Learned estimates of DFT results for possibly hypothetical materials (not calculations).

According to ML-r²SCAN, Bi in the Cu matrix (T = 500 K) has a free energy change per solute atom on segregation from the bulk to grain boundaries of -1.04 eV.